Calculated results with some random noise added

| Crystal | Space group | System | Theory | Remark | Result |
|---|---|---|---|---|---|
| diamond cubic Si | - | Al_Si–Au_Si | approximate HSE06 hybrid DFT | - | (-1/0) acceptor level below the conduction band 0.31 eV |
| monoclinic ZrO2 | P21/c, monoclinic | Ga diffusing interstitially, 3+ charge state | approximate r2SCAN meta-GGA | - | (1 0 0) in-plane migration barrier 2.11 eV |
| wurtzite GaN | - | C_N–v_Ga | approximate HSE06 hybrid DFT | C_N–v_Ga(+4) can rearrange into a lower defect; C_N–v_Ga can rearrange into a lower defect; the host may rearrange around C_N(+3) | pair binding energy for p-type limit, E_F = E_v (positive means attraction) 6.12 eV |
| alpha-quartz SiO2 | - | Mg_Si–H_i | approximate HSE06 hybrid DFT | the host may rearrange around Mg_Si(0) | pair binding energy for neutral pair from neutral constituents (positive means attraction) 6.37 eV |
| ferroelectric orthorhombic HfO2 | - | Si_Hf–Ta_Hf | approximate HSE06 hybrid DFT | the host may rearrange around Si_Hf–Ta_Hf(+3) | (+2/+3) triple donor level above the valence band 0.06 eV |
| zircon-type HfSiO4 | - | P_Si–v_Si | approximate HSE06 hybrid DFT | P_Si–v_Si(-3) may not be converged; P_Si–v_Si(-5) has rearranged away from the named sites; P_Si–v_Si(-5) may not be converged; P_Si–v_Si can rearrange into a lower defect | (-5/-3) transition level above the valence band 5.97 eV |
| B1 MgO | - | F_O–F_O | approximate HSE06 hybrid DFT | - | pair binding energy for F_O^+1 + F_O^+1 ⇌ (F_O-F_O)^+2 (positive means attraction) -0.34 eV |
| corundum (Al2O3) | - | C_O–Si_Al | approximate HSE06 hybrid DFT | - | pair binding energy for C_O^+1 + Si_Al^+1 ⇌ (C_O-Si_Al)^+2 (positive means attraction) 0.13 eV |
| monoclinic Ga2O3 | - | Ca_Ga–Ga_i | approximate HSE06 hybrid DFT | - | pair binding energy for E_F = E_v + E_g/2 (positive means attraction) 1.52 eV |
| 4H-SiC | - | B_Si–B_Si | approximate HSE06 hybrid DFT | - | pair binding energy for B_Si^0 + B_Si^0 ⇌ (B_Si-B_Si)^0 (positive means attraction) 0.57 eV |
| wurtzite BeO | P63mc, hexagonal | Zr diffusing interstitially, 4+ charge state | approximate HSE06 hybrid DFT | In r2SCAN a form with the displaced host atom further from the guest, or the host further rearranged, lies up to 0.1 eV below the lowest compact form | migration energy (E_m) for three-dimensional transport 2.07 eV |
| cubic In2O3 | - | Zr_In–v_In | approximate HSE06 hybrid DFT | - | pair binding energy for Zr_In^+1 + v_In^-3 ⇌ (Zr_In-v_In)^-2 (positive means attraction) 1.72 eV |
| C | Fd-3m | Sn on C's site next to interstitial H | approximate HSE06 hybrid DFT | - | pair binding energy for Sn_C^0 + H_i^-1 ⇌ (Sn_C-H_i)^-1 (positive means attraction) -0.25 eV |
| wurtzite AlN | P63mc, hexagonal | migration of the Zr_Al–v_Al pair, 2- charge state | approximate r2SCAN meta-GGA | - | migration energy (E_m) for three-dimensional transport 3.13 eV |
| zinc-blende InP | F-43m | Cd on In's site next to P on In's site | approximate HSE06 hybrid DFT | - | (-1/0) acceptor level above the valence band 1.14 eV |
| hafnium zirconium oxide HfZrO4 | Pc, monoclinic | La_Zr–Ta_Hf, an ordered alloy | approximate HSE06 hybrid DFT | - | (0/+1) donor level above the valence band 0.45 eV |
| bixbyite Sc2O3 | Ia-3, cubic | S diffusing interstitially, 2- charge state | approximate r2SCAN meta-GGA | In r2SCAN a form with the displaced host atom further from the guest, or the host further rearranged, lies up to 1.1 eV below the lowest compact form | migration energy (E_m) for three-dimensional transport 1.95 eV |
| bixbyite Y2O3 | Ia-3, cubic | Au diffusing interstitially, 1+ charge state | approximate r2SCAN meta-GGA | - | migration energy (E_m) for three-dimensional transport 0.66 eV |
| zircon-type ZrSiO4 | - | P_Si–P_Si | approximate HSE06 hybrid DFT | - | (0/+2) transition level above the valence band 5.5 eV |
| h-BN | P63/mmc | O on N's site next to O on N's site | approximate HSE06 hybrid DFT | - | pair binding energy for O_N^0 + O_N^+1 ⇌ (O_N-O_N)^+1 (positive means attraction) 0.19 eV |
| zinc blende ZnS | F-43m, cubic | Al diffusing interstitially, 1+ charge state | approximate r2SCAN meta-GGA | - | migration energy (E_m) for three-dimensional transport 0.91 eV |
| indium gallium zinc oxide InGaZnO4 | P2/m, monoclinic | Al_Ga–F_i, an ordered alloy | approximate HSE06 hybrid DFT | Al_Ga–F_i(+1) can rearrange into a lower defect; Al_Ga–F_i can rearrange into a lower defect | (0/+1) donor level above the valence band 0.46 eV |
| cassiterite (SnO2) | - | F_O–In_Sn | approximate HSE06 hybrid DFT | - | pair binding energy for n-type limit, E_F = E_c (positive means attraction) 0.57 eV |
| zinc blende GaAs | F-43m, cubic | Se_As–H_i | approximate HSE06 hybrid DFT | - | pair binding energy for Se_As^+1 + H_i^-1 ⇌ (Se_As-H_i)^0 (positive means attraction) 0.77 eV |